compound; space group; system; method; remark; result
tetragonal Sr2ScNbO6; P4_2/nmc, #137; -; ML-DFT-r2SCAN; -; electron band mass 0.78 m_0
monoclinic Sr3Al2P4; C2/c, #15; phosphorus vacancy, defect formation energy minimized over growth conditions; ML-r²SCAN with HSE06 band edges; further charges may be stable; defect formation energy E^f for a mid-gap Fermi level 1.25 eV
orthorhombic Ti3Be4Si4; Immm, #71; -; ML-DFT-r2SCAN; -; formation energy per atom -0.43 eV atom⁻¹
LaPtSi2; P4/nmm; -; ML-DFT-r2SCAN; -; ρ(300 K) 39.8 μΩ·cm
trigonal Ca(SeCN)2·4H2O; P3_221, #154; -; ML-r²SCAN+rVV10; -; electron band mass 0.91 m_0
amorphous Si29Y23La48; -; -; ML-r²SCAN+rVV10; a learned potential made the glass; ΔE_form -0.37 eV atom⁻¹
MgCaTi2O6; Pmc21; at 300 K; ML-DFT-r2SCAN; -; lattice thermal conductivity without isotope scattering 4.1 W/m-K
a-Al0.9Y0.1O1.5 in contact with InP; -; -; ML-r²SCAN with hybrid band edges; "a learned potential made the glass; this method failed a lab check"; ΔEc (Al0.9Y0.1O1.5 relative to InP) 2.82 eV
tetragonal Sr2Pd4AgBi3 (112); P-4m2, #115; -; ML-DFT-r2SCAN; -; E_surf 0.67 J m⁻²
InAs/Al0.875Ga0.125As on GaP(001); -; -; ML-HSE06+SOC; this method failed a lab check; ΔEc (Al0.875Ga0.125As relative to InAs) 0.61 eV
a-Ge0.13S0.87; -; -; ML-r²SCAN+rVV10; a learned potential made the glass; ΔE_form -0.05 eV atom⁻¹
triclinic CsUZnCuWO8 (001); P-1, #2; -; ML-DFT-r2SCAN; -; valence band maximum below the vacuum level 3.01 eV
Al alloyed with In (T = 750 K); -; -; ML-DFT-r2SCAN; -; intergranular segregation free energy -0.50 eV
tetragonal AgGaSiS4; I-4, #82; substitutional aluminum impurity at the silicon site; ML-DFT-HSE06; further charges may be stable; transition level ε(+1/0) measured from the VBM 0.12 eV
trigonal PbMg2F6; P-31m, #162; neutral magnesium vacancy, Mg-rich; ML-DFT-r2SCAN; -; E_f 11.57 eV
TiN(100)/Tl2O(0001) interface; -; -; ML-r²SCAN+rVV10 with HSE06 band edges; this method failed a lab check; Schottky barrier Φn -0.50 eV